1. (010) orthorhombic Sc₅Ge₄S surface (Immm, No. 71): ML-DFT (r2SCAN) workfunction 4.23 eV
2. (100) monoclinic Co₅Ni₅Pt₈ surface (C2/m, No. 12): ML-DFT (r2SCAN) workfunction 4.90 eV